Estimates from a network trained on simulations for real and hypothetical materials (not first-principles results).

We ran ML-GW (G0W0@r2SCAN) on ThScI6 (space group P-31m) and found that its predicted band gap is 1.61 eV.